Surrogate-model predictions

## Hf5Ge3(0001)/ZrPtGe(001)
ML-estimated r2SCAN+rVV10 results
work of separation: 3.92 J/m2

## Pt3Si(11-1)/KMgF3(100)
ML-estimated r2SCAN+rVV10 results
remark: this method failed a lab check: work of separation
work of separation: 0.58 J/m2

## P4/mmm FeNi(001) on Pm-3m BaNbO3(110)
ML-estimated r2SCAN+rVV10 results
work of separation: 2.03 J/m2

## MgBe2N2(0001)/Li2PdO2(011)
ML-estimated r2SCAN+rVV10 results
work of separation: 0.97 J/m2

## Mo3Ga(110)/Nb5Ge3(110)
ML-estimated r2SCAN+rVV10 results
work of separation: 5.1 J/m2

## LaTe(100)/Ti5Al2C3(0001)
ML-estimated r2SCAN+rVV10 results
work of separation: 1.89 J/m2

## ZrGe(001)/MgTe(10-10)
ML-estimated r2SCAN+rVV10 results
remark: this method failed a lab check: work of separation
work of separation: 0.81 J/m2

## Cr5B3(001)/Ru5Si3(010)
ML-estimated r2SCAN+rVV10 results
work of separation: 5.61 J/m2

## P63/mmc Sr(10-11) on P6/mmm ThNi2(10-10)
ML-estimated r2SCAN+rVV10 results
work of separation: 2.44 J/m2

## Ca3SiO(100)/AlTaO4(010)
ML-estimated r2SCAN+rVV10 results
work of separation: 1.18 J/m2

## P63/mmc Mg(0001) on Pm-3m YPt3(111)
ML-estimated r2SCAN+rVV10 results
work of separation: 2.63 J/m2

## YP(100)/MgGeAs2(001)
ML-estimated r2SCAN+rVV10 results
remark: this method failed a lab check: work of separation
work of separation: 1.34 J/m2